Q: What does ML-r2SCAN meta-GGA give for BaMgOSe (P6_3mc)?
A: The Tr(κL)/3 of the isotopically pure material at 300 K (BTE, r2SCAN functional) is 5 W m⁻¹ K⁻¹.

Q: What does ML-r2SCAN meta-GGA give for IrPd7Pt4 (P-3m1)?
A: The elastic shear modulus is 70 GPa.